Estimates from a network trained on simulations (not calculations)

compound, symmetry, system, functional, remark, result
C6H3N5, P21/c, "paired H-on-C and C-on-H antisites, charge: 0", ML-r2SCAN, -, E_f (close antisite pair) 0.8 eV
MoO6SnSr2, C2/m, -, ML-r2SCAN+U, -, effective mass of holes 6 m0
Sr-Sc-Hf-O glass (cation ratio Sr:Sc:Hf = 60:20:20), -, -, ML-r2SCAN, a learned potential made the glass, εs 15
ThBaS3, Pa-3, -, ML-r2SCAN, -, effective mass of holes 1.3 m0